The room-temperature ML-estimated thermal conductivity of Ca4 Ni1 O6 is 1.0 W m⁻¹ K⁻¹. The room-temperature ML-estimated lattice constant a of Ti₆Ca₀.₇Ba₁.₃O (P4₂/mnm) is 8.45 Å. The room-temperature ML-estimated dielectric constant of Al3 Ca4 La1 O10 is 10.9. The room-temperature ML-estimated stiffness coefficient C11 of Ta5SiB2 is 442 GPa. The room-temperature ML-estimated fusion temperature of Ir3 La5 is 1400 kelvins. The room-temperature ML-estimated thermal expansion coefficient α of Ag2 N4 O12 Zn1 is 21.5 10⁻⁶/K. The room-temperature ML-estimated energy gap of Ca2 Cr1 Ga1 O5 is 3.78 electron volts. The room-temperature ML-estimated volume per atom of Fe1 P3 is 14.7 Å^3. The room-temperature ML-estimated energy gap of BeS0.98O0.02 is 4.09 electron volts. The room-temperature ML-estimated energy gap of BaAl2SnS6 is 3.18 electron volts. The room-temperature ML-estimated energy gap of La4 Mn1 S10 Sb2 is 1.29 electron volts. The room-temperature ML-estimated maximum zone-centre phonon frequency of Ag1 Cr2 H3 O8 is 2145 cm⁻¹.